Q: What does ML-r2SCAN give for AgTlZnS2 (I-4m2)?
A: The CBM effective mass is 0.30 m₀.

Task: estimate the ML-r²SCAN+U result for CuGa2O4 (P21/m).
Answer: CBM effective mass 5.2 m₀

Task: estimate the ML-r2SCAN result for C₂₆H₃₆B₁₀O₈ (P1̄).
Answer: CBM effective mass 8.0 m₀

Q: What does ML-r²SCAN+rVV10 give for Li2YbCu10BiBr30 (P21/c)?
A: The CBM effective mass is 10.1 m₀.

Task: estimate the ML-r2SCAN result for Ca2ZnWO6 (P21/c).
Answer: CBM effective mass 2.42 m₀

Q: What does ML-r2SCAN give for K₃NaHf₂Te₇WO₆ (P1̄)?
A: The CBM effective mass is 0.76 m₀.

Task: estimate the ML-r²SCAN+U result for Lu₄HfTi₃O₁₄ (Ama2).
Answer: CBM effective mass 3.1 m₀

Task: estimate the ML-r2SCAN result for SrLaON (Pmma).
Answer: CBM effective mass 0.52 m₀

Task: estimate the ML-r²SCAN+rVV10, without spin-orbit coupling, over all directions result for CdZnCoOF₅ (Pna2₁).
Answer: CBM effective mass 28 m₀

Task: estimate the ML-r²SCAN+U result for Cr₄Ti₂O₉ (Cc).
Answer: CBM effective mass 6.3 m₀

Task: estimate the ML-r²SCAN+rVV10 result for C₉H₁₅F₃O₃ (P6₃).
Answer: CBM effective mass 2.47 m₀

Task: estimate the ML-r²SCAN+U+rVV10 result for Bi2CoO3(SO4) (Pbcm).
Answer: CBM effective mass 0.92 m₀